Estimated by a model fitted to DFT

crystal, space group, system, functional, result
4H-SiC, P63mc, Se on Si's site next to Ti on C's site, ML-HSE06, "pair binding energy (Se(Si)× + Ti(C)′ -> (Se(Si)–Ti(C))′, positive = bound) 1.57 eV"
theta-Al2O3, -, Cu in an interstitial position adjacent to an In substitutional on Al, ML-predicted HSE06, "pair binding energy (In(Al)× + Cu(i)••• -> (In(Al)–Cu(i))•••, positive = bound) -0.01 eV"
baddeleyite (ZrO2), -, Zr interstitial adjacent to a F substitutional on O, estimated HSE06, "pair binding energy (F(O)• + Zr(i)•• -> (F(O)–Zr(i))•••, positive = bound) -0.29 eV"
h-BN, "P6_3/mmc, no. 194", Ti substitutional on B adjacent to a N antisite on the B site, ML-estimated HSE06, "pair binding energy (p-type limit, E_F = E_v, positive = bound) -0.61 eV"
AlAs, -, Sn substitutional on Al adjacent to a Hf substitutional on Al, ML-estimated HSE06, "pair binding energy (Hf(Al)× + Sn(Al)• -> (Hf(Al)–Sn(Al))•, positive = bound) 0.02 eV"
sinoite (Si2N2O), -, H in an interstitial position adjacent to a Sc substitutional on Si, surrogate HSE06, "pair binding energy (Sc(Si)× + H(i)• -> (Sc(Si)–H(i))•, positive = bound) 0.85 eV"
GaN, -, vanadium in an interstitial position adjacent to Mn in an interstitial position, ML-estimated HSE06, "pair binding energy (Mn(i)•• + vanadium(i)•• -> (Mn(i)–vanadium(i))••••, positive = bound) -0.96 eV"
zinc-blende ZnS, -, vacant Zn site adjacent to a B substitutional on Zn, ML-HSE06, "pair binding energy (n-type limit, E_F = E_c, positive = bound) 0.75 eV"
diamond-cubic Ge, Fd-3m, Bi on Ge's site next to interstitial N, ML-HSE06, "pair binding energy (neutral pair from neutral constituents, positive = bound) 0.95 eV"
AlN, -, Zn substitutional on Al adjacent to a N antisite on the Al site, estimated HSE06, "pair binding energy (n-type limit, E_F = E_c, positive = bound) -1.24 eV"
InP, -, Li in an interstitial position adjacent to a Be substitutional on In, ML-predicted HSE06, "pair binding energy (Be(In)′ + Li(i)• -> (Be(In)–Li(i))×, positive = bound) 0.41 eV"
zinc-blende SiGe, F-43m, "B on Ge's site next to In on Si's site, an ordered alloy", estimated HSE06, "pair binding energy (B(Ge)′ + In(Si)′ -> (B(Ge)–In(Si))′′, positive = bound) -0.15 eV"
bixbyite In2O3, "Ia-3, no. 206", H in an interstitial position adjacent to an As substitutional on In, surrogate HSE06, "pair binding energy (As(In)•• + H(i)• -> (As(In)–H(i))•••, positive = bound) -0.25 eV"
InGaZnO4, P2/m, "Hf on In's site next to Sr on Ga's site, an ordered alloy", ML-estimated HSE06, "pair binding energy (E_F = E_v + E_g/2, positive = bound) 0.43 eV"
rutile SnO2, P42/mnm, Lu on Sn's site next to Sb on Sn's site, ML-HSE06, "pair binding energy (E_F = E_v + E_g/2, positive = bound) 0.55 eV"
monoclinic Ga2O3, -, Zn substitutional on Ga adjacent to a Mo substitutional on Ga, ML-estimated HSE06, "pair binding energy (E_F = E_v + E_g/2, positive = bound) 0.9 eV"
GaAs, -, F in an interstitial position adjacent to an As interstitial, surrogate HSE06, "pair binding energy (n-type limit, E_F = E_c, positive = bound) 0.14 eV"
GaP, -, Ni in an interstitial position adjacent to a Si substitutional on Ga, ML-predicted HSE06, "pair binding energy (Si(Ga)• + Ni(i)• -> (Si(Ga)–Ni(i))••, positive = bound) -0.42 eV"
monoclinic HfO2, P21/c, vacancy of O next to interstitial Co, ML-estimated HSE06, "pair binding energy (n-type limit, E_F = E_c, positive = bound) 1.25 eV"
A-type La2O3, -, Zn substitutional on La adjacent to an Y substitutional on La, ML-estimated HSE06, "pair binding energy (Y(La)× + Zn(La)• -> (Y(La)–Zn(La))•, positive = bound) 0.29 eV"
2H-WSe2, -, N in an interstitial position adjacent to a P substitutional on W, ML-HSE06, "pair binding energy (neutral pair from neutral constituents, positive = bound) 1.62 eV"
2H-MoS2, -, Nb substitutional on Mo adjacent to a Hf substitutional on Mo, ML-predicted HSE06, "pair binding energy (Hf(Mo)′ + Nb(Mo)′ -> (Hf(Mo)–Nb(Mo))′′, positive = bound) -0.45 eV"
zircon-type HfSiO4, -, Y substitutional on Si adjacent to a Sr substitutional on Si, surrogate HSE06, "pair binding energy (Sr(Si)× + Y(Si)× -> (Sr(Si)–Y(Si))×, positive = bound) 1.03 eV"
cubic diamond (C), -, Sn on a lattice site adjacent to Pd on a lattice site, ML-HSE06, "pair binding energy (Pd(C)′ + Sn(C)× -> (Pd(C)–Sn(C))′, positive = bound) 0.66 eV"
beta-Si3N4, P63/m, Nb on Si's site next to Sc on Si's site, estimated HSE06, "pair binding energy (Nb(Si)′ + Sc(Si)′ -> (Nb(Si)–Sc(Si))′′, positive = bound) -0.3 eV"
ZnO, -, F in an interstitial position adjacent to a P substitutional on O, ML-HSE06, "pair binding energy (P(O)••• + F(i)• -> (P(O)–F(i))••••, positive = bound) 3.28 eV"
ZnTe, F-43m, P on Te's site next to Ti on Zn's site, surrogate HSE06, "pair binding energy (neutral pair from neutral constituents, positive = bound) 1.37 eV"
GaSb, -, Cu in an interstitial position adjacent to a F substitutional on Sb, ML-predicted HSE06, "pair binding energy (neutral pair from neutral constituents, positive = bound) 0.9 eV"
2H-WS2, "P6_3/mmc, no. 194", vacant W site adjacent to a B substitutional on W, surrogate HSE06, "pair binding energy (B(W)′ + Vac(W)′ -> (B(W)–Vac(W))′′, positive = bound) 0.6 eV"
Si, -, Pt on a lattice site adjacent to Mg on a lattice site, estimated HSE06, "pair binding energy (neutral pair from neutral constituents, positive = bound) 2.18 eV"
HfZrO4, Pc, "S on O's site next to a vacancy of Zr, an ordered alloy", surrogate HSE06, "pair binding energy (n-type limit, E_F = E_c, positive = bound) 1.38 eV"
MgO, -, Zn substitutional on Mg adjacent to a Ni substitutional on Mg, ML-HSE06, "pair binding energy (Ni(Mg)• + Zn(Mg)• -> (Ni(Mg)–Zn(Mg))••, positive = bound) -0.11 eV"